Estimates from a network trained on simulations for possibly hypothetical materials:

Crystal & Theory & Remark & Separation energy per unit area [J/m2] \\
\hline
PbSe bilayer & ML-r2SCAN+rVV10 & this method failed a lab check & 0.359 \\